## 2L-CrGeTe3
ML-r2SCAN+rVV10 results
remark: this method failed a lab check
W_sep: 0.29 J m⁻²

## K3LuP2O8 (P21, monoclinic), N_O center
ML-r2SCAN with HSE06 band edges results
remark: further charges may be stable
donor level (0/+1) above Ev: 1.3 eV

## CdAs2O6(10-10) (P-31m) grown on InN(11-20) (P63mc)
ML-r2SCAN+rVV10 results
remark: this method failed a lab check
ideal work of separation: 1.4 J m⁻²

## CsSbP2O7 (C2)
ML-r²SCAN results
G-modulus: 20 GPa

## BeGaHfN3 (P4/mmm)
ML-r²SCAN results
remark: without LO-TO splitting
maximum zone-center phonon frequency (no LO-TO splitting): 838 cm-1

## (24-1) SnBa15O4F24 surface (Cm, monoclinic)
ML-r²SCAN results
surface energy γ: 0.4 J m⁻²

## amorphous Ge46Al35Si15Ga4 oxide
ML-r2SCAN+rVV10 results
remark: a learned potential made the glass
dens.: 3.5 g/cm^3

## La6CN2 (C2/m)
ML-r2SCAN, quasi-harmonic to first order results
αV/3 at 300 K (r2SCAN): 9 ppm/°C

## SnCrSe4 (C2/m, monoclinic)
ML-HSE06 results
estimated bandgap energy: 0.0 eV

## Ru2Ca2Ge2C (Pmmn, orthorhombic)
ML-r²SCAN results
estimated bandgap energy: 0.0 eV

## Ca5P3O12 (P63/m, hexagonal)
ML-r²SCAN results
free-carrier plasma frequency: 1.0 eV

## Ga2AgMgSr (Imm2, orthorhombic)
ML-r²SCAN results
enthalpy of formation: -0.4 eV/atom